Estimates for ideal, clean interfaces

[ML-predicted r²SCAN+rVV10] W(110) (Im3̄m) on rhombohedral CaPtF₆(123̄2) (remark: this method failed a lab check: work of separation): work of separation per unit area = 3.2 J/m^2
[ML-predicted r²SCAN+rVV10] hexagonal NbSi₂(0001) on cubic Rh(111): work of separation per unit area = 5.4 J/m^2
[ML-predicted r²SCAN+rVV10] tetragonal TbVO₄(100) on rhombohedral RbSmO₂(0001): work of separation per unit area = 0.6 J/m^2
[ML-predicted r²SCAN+rVV10] tetragonal NbIr(101) on tetragonal Cu₂ZnGeSe₄(001) (remark: this method failed a lab check: work of separation): work of separation per unit area = 2 J/m^2
[ML-predicted r²SCAN+rVV10] cubic YMg(111) on orthorhombic GdAlO₃(110) (remark: this method failed a lab check: work of separation): work of separation per unit area = 2.1 J/m^2
[ML-predicted r²SCAN+rVV10] Ta-terminated TaN(101̄2) (tungsten carbide structure)/Pt(001) interface (remark: this method has passed no lab check, and failed one on pairs that react): interface separation energy = 5.9 J/m^2
[ML-predicted r²SCAN+rVV10] Mo₂C(101) (ζ-Fe2N structure)/Ru(0001) interface (remark: this method has passed no lab check, and failed one on pairs that react): interface separation energy = 4.6 J/m^2
[ML-predicted r²SCAN+rVV10] tetragonal SrNb₄O₆(001) on hexagonal Re(0001): work of separation per unit area = 1.7 J/m^2
[ML-predicted r²SCAN+rVV10] cubic ScAuSn(110) on cubic Cu₃NbSe₄(110): work of separation per unit area = 1.2 J/m^2
[ML-predicted r²SCAN+rVV10] I-42d MgGeP2(110) on Fm-3m Mg2Si(110): work of separation per unit area = 1.3 J/m^2
[ML-predicted r²SCAN+rVV10] orthorhombic YGe₃(010) on monoclinic Bi₂In₄S₉(100) (remark: this method failed a lab check: work of separation): work of separation per unit area = 1.4 J/m^2
[ML-predicted r²SCAN+rVV10] cubic Ti₂C(110) on cubic BAs(110) (remark: this method failed a lab check: work of separation): work of separation per unit area = 3.2 J/m^2
[ML-predicted r²SCAN+rVV10] Fm-3m Pd(111) on F-43m Li2AgSb(110) (remark: this method failed a lab check: work of separation): work of separation per unit area = 2.6 J/m^2
[ML-predicted r²SCAN+rVV10] Pm-3m Ni3Ge(100) on Pnma BaBr2(100) (remark: this method failed a lab check: work of separation): work of separation per unit area = 1 J/m^2
[ML-predicted r²SCAN+rVV10] cubic YN(100) on TiO₂(100) (P4₂/mnm): work of separation per unit area = 0.8 J/m^2
[ML-predicted r²SCAN+rVV10] hexagonal MgB₂(101̄1) on cubic ThGe(100): work of separation per unit area = 2 J/m^2
[ML-predicted r²SCAN+rVV10] Pm-3m YB6(110) on Pm-3m KMgF3(100) (remark: this method failed a lab check: work of separation): work of separation per unit area = 1 J/m^2
[ML-predicted r²SCAN+rVV10] tetragonal Ba₂HfS₄(001) on cubic Cu₃NbS₄(100): work of separation per unit area = 0.8 J/m^2
[ML-predicted r²SCAN+rVV10] rhombohedral Ni₃Se₂(112̄0) on hexagonal MnSb(101̄0): work of separation per unit area = 2.3 J/m^2
[ML-predicted r²SCAN+rVV10] rhombohedral InSe(0001) on cubic CuBr(110): work of separation per unit area = 0.2 J/m^2
[ML-predicted r²SCAN+rVV10] orthorhombic V₂B₃(010) on hexagonal NdGa₂(101̄2): work of separation per unit area = 3.5 J/m^2
[ML-predicted r²SCAN+rVV10] Fd-3m ZrW2(111) on Pm-3m LuMg(110): work of separation per unit area = 3.8 J/m^2
[ML-predicted r²SCAN+rVV10] P6/mmm CoSn(10-10) on Pna21 ZnSiN2(100) (remark: this method failed a lab check: work of separation): work of separation per unit area = 2 J/m^2
[ML-predicted r²SCAN+rVV10] cubic Cu₁₅Si₄(110) on cubic Pt(110): work of separation per unit area = 4.5 J/m^2